Estimated by a model fitted to DFT

{"formula": "diamond cubic Si", "sg": "Fd-3m", "case": "B replacing a Si atom paired with interstitial Cl", "xc": "ML-HSE06", "complex binding energy with E_F at the conduction band's bottom [eV]": 0.7}
{"formula": "wurtzite GaN", "case": "one Ti atom in place of a host Ga atom and the Ca_Ga substitutional defect on neighbouring sites", "xc": "ML-predicted HSE06", "energy released by the reaction Ca_Ga(0) + Ti_Ga(+1) → Ca_Ga–Ti_Ga(+1) [eV]": 0.37}
{"formula": "monoclinic HfO2", "case": "single In atom replacing Hf with an extra O atom between lattice sites as its nearest neighbour", "xc": "estimated HSE06", "pair binding energy at total charge -3 [eV]": -0.25}
{"formula": "α-Al2O3", "case": "Be_Al-Ge_Al pair", "xc": "ML-HSE06", "binding energy, neutral complex from neutral partners [eV]": 5.48}
{"formula": "4H-SiC", "sg": "P63mc", "case": "P at a Si site beside a N atom occupying a Si site", "xc": "ML-predicted HSE06", "binding energy at E_F = mid-gap [eV]": -0.09}